Crystal & Space group & Case & Functional & Remark & Result \\
\hline
ordered Mg0.5Cd0.5Se & P-4m2 & - & ML-r2SCAN+rVV10, without spin-orbit coupling, over all directions & - & electron effective mass 0.178 electron masses \\
Al2FeZn5 & I4/mmm & - & ML-r2SCAN & - & bulk modulus 101 GPa \\
MgCu2/AlN(10-10) interface & - & - & ML-r2SCAN with HSE06 band edges & this method failed a lab check & electron barrier 3.01 eV \\
ZnScAlS4 & Cmcm & Al and Zn on each other's sites, charge: 0 & ML-r2SCAN & - & energy to exchange two nearby atoms 0.40 eV \\